Approximate values from a learned model for possibly hypothetical materials (not calculations)

1. P(010)/Sr4P2O(001) junction: ML-r²SCAN+rVV10 with HSE06 band edges valence offset (film less substrate) 0.4 eV
2. GeSb2Te4(0001)/BeTe(110) junction: ML-r²SCAN+rVV10 with HSE06 band edges valence offset (film less substrate) 0.8 eV
3. BaO(100)/Cu2CdSnS4(001) junction: ML-r²SCAN+rVV10 with HSE06 band edges valence offset (film less substrate) -0.6 eV
4. RbCl(100)/SiC(100) (F-43m) junction, lattice match 2: ML-r²SCAN+rVV10 with HSE06 band edges valence offset (film less substrate) -3.2 eV
5. Rb2PtS2(011)/MgAl2O4(110) junction: ML-r²SCAN+rVV10 with HSE06 band edges valence offset (film less substrate) 3.3 eV
6. Mg2Si(110)/Zr3GeO8(101) junction: ML-r²SCAN+rVV10 with HSE06 band edges valence offset (film less substrate) 4.4 eV
7. Gd2Sn2O7(110)/AlInN2(010) [wurtzite (10-10)] junction: ML-r²SCAN+rVV10 with HSE06 band edges (remark: 4f levels left out) valence offset (film less substrate) -1.4 eV
8. InP(110)/ZnAl2O4(110) junction: ML-r²SCAN+rVV10 with HSE06 band edges valence offset (film less substrate) 2.6 eV
9. P4/nmm LaSF(001) on P-4m2 AlInP2(001) [zincblende (100)]: ML-r²SCAN+rVV10 with HSE06 band edges valence offset (film less substrate) -1.8 eV
10. SrMg2Sb2(0001)/RhSF(101) (P4/nmm) junction, lattice match 3: ML-r²SCAN+rVV10 with HSE06 band edges valence offset (film less substrate) 0.9 eV
11. La3TaO7(100)/GaAs(110) junction: ML-r²SCAN+rVV10 with HSE06 band edges valence offset (film less substrate) -1.8 eV
12. SiC(110) (F-43m)/MgB7(010) junction: ML-r²SCAN+rVV10 with HSE06 band edges valence offset (film less substrate) -0.8 eV
13. Cu3NbSe4(100)/AgAlTe2(101) junction: ML-r²SCAN+rVV10 with HSE06 band edges valence offset (film less substrate) -0.2 eV
14. R3m BaTiO3(11-20) on F-43m YNiSb(110), fit 2: ML-r²SCAN+rVV10 with HSE06 band edges valence offset (film less substrate) -3.5 eV
15. MoSe2(0001)/hexagonal MoS2(0001) junction: ML-r²SCAN+rVV10 with HSE06 band edges valence offset (film less substrate) 0.3 eV
16. C2/c Ta2O5(110) on I4/mmm BaO2(001): ML-r²SCAN+rVV10 with HSE06 band edges valence offset (film less substrate) -0.9 eV
17. ZnAs2(100)/PbSe(100) junction: ML-r²SCAN+rVV10 with HSE06 band edges valence offset (film less substrate) 0.2 eV
18. PdSe2(001)/Ag2ZnSnS4(110) junction: ML-r²SCAN+rVV10 with HSE06 band edges valence offset (film less substrate) 0.8 eV
19. Cmcm Al2TiO5(010) on Fm-3m Na2Te(110): ML-r²SCAN+rVV10 with HSE06 band edges valence offset (film less substrate) -2.8 eV
20. Fm-3m SrF2(111) on P63/mmc BN(0001): ML-r²SCAN+rVV10 with HSE06 band edges valence offset (film less substrate) -2.7 eV
21. Gd2O3(110)/TlCl(100) junction: ML-r²SCAN+rVV10 with HSE06 band edges (remark: 4f levels left out) valence offset (film less substrate) -1.1 eV
22. HfS3(001)/CuGaSe2(103) junction: ML-r²SCAN+rVV10 with HSE06 band edges valence offset (film less substrate) -1.1 eV
23. MgCl2(0001)/B6As(0001) junction, lattice match 2: ML-r²SCAN+rVV10 with HSE06 band edges valence offset (film less substrate) -2.1 eV
24. TaON(100)/TlSe(110) junction: ML-r²SCAN+rVV10 with HSE06 band edges valence offset (film less substrate) -2.5 eV